Surrogate-model predictions (not calculations):

Compound & Method & Remark & Band offset CBM(second layer) − CBM(first layer) [eV] \\
\hline
InP–In$_{0.125}$Al$_{0.875}$As$_{0.8125}$Sb$_{0.1875}$ heterointerface (substrate: AlP(110)) & ML-HSE06+SOC & this method failed a lab check & 0.04 \\
In$_{0.625}$Ga$_{0.375}$As$_{0.0625}$P$_{0.9375}$–AlGaAs (Al fraction 0.6875) heterointerface (substrate: GaAs(001)) & ML-HSE06+SOC & this method failed a lab check & 0.29 \\
CdSe0.8125Te0.1875/CdSe on GaSb(001) & ML-HSE06+SOC & this method failed a lab check & -0.07 \\
In0.375Ga0.625As/Zn0.4375Cd0.5625S0.5625Se0.0625Te0.375 on GaAs(001) & ML-HSE06+SOC & this method failed a lab check & 0.23 \\